| Formula | Space group | Method | Estimated bandgap energy [eV] |
|---|---|---|---|
| orthorhombic Li2CuPTe2S2 | Cmm2 | ML-HSE06 | 1.22 |
| Mg5CuPdO8 | Immm | ML-HSE06 | 2.59 |
| orthorhombic Sr2ZnSi3O9 | Fmmm | ML-HSE06 | 5.92 |
| Y2SnSe4 | Cmc21 | ML-HSE06+D3 | 1.43 |
| rhombohedral K5Sc4AlSe2S8 | R-3m | ML-DD-RSH-CAM with spin-orbit coupling | 2.65 |
| cubic Zr2Zn3CdO8 | P-43n | ML-HSE06 | 3.83 |
| EuIn2Te2S2 | P21 | ML-HSE06 | 1.66 |
| hexagonal Mg3O2Se | P6_3/mcm | ML-HSE06 | 3.32 |
| monoclinic Ba2Al2SiGeN6 | P2_1 | ML-HSE06 | 3.95 |
| Cs6SnHg2Sb3S3Cl15 | P-1 | ML-HSE06 | 2.36 |
| monoclinic MgSn(NbO4)2 | C2/m | ML-HSE06 | 4.78 |
| Cd2SnGeN4 | Pmn21 | ML-HSE06 | 1.12 |
| triclinic Na2O(SO4)2·8H2O | P-1 | ML-HSE06 | 7.21 |
| orthorhombic K3Y(CO3)3 | Ama2 | ML-HSE06 | 6.52 |
| InPdTe | P-62m | ML-HSE06 | 0.00 |
| K9Na3Zr4Al12Se8S24 | P-1 | ML-HSE06 | 2.66 |
| monoclinic RuNbO5 | C2 | ML-G0W0 with spin-orbit coupling | 1.10 |
| CdCaNi4V4O16 | I-4c2 | ML-HSE06 | 4.13 |
| tetragonal In3Ag3Te2Se4 | I-42d | ML-QSGW | 1.39 |
| tetragonal Sr2MgO2Cl2 | I4/mmm | ML-HSE06 | 5.19 |
| orthorhombic RbMgInCl6 | Cccm | ML-HSE06 | 5.07 |
| tetragonal Mg8NiIn5 | I-4 | ML-HSE06 | 0.00 |
| orthorhombic MnU2O6 | Immm | ML-HSE06 | 2.18 |
| trigonal Cs4LaLu2ScS8 | P-3m1 | ML-HSE06 | 2.93 |
| hexagonal La5CuBi3 | P6_3/mcm | ML-HSE06 | 0.00 |
| orthorhombic Sr2CaH6 | Pnma | ML-HSE06 | 4.05 |
| trigonal Ni2BaBr6 | P-31c | ML-HSE06 | 3.70 |
| BaGaBi2 | Cmcm | ML-HSE06 | 0.00 |
| monoclinic WPuNi | Cm | ML-HSE06 | 0.00 |
| orthorhombic CrMn3Co4 | Fmmm | ML-HSE06 | 0.00 |
| monoclinic C3H4O2N2 | C2/c | ML-HSE06 | 5.31 |
| orthorhombic SrSi2O5 | Cmcm | ML-HSE06 | 6.12 |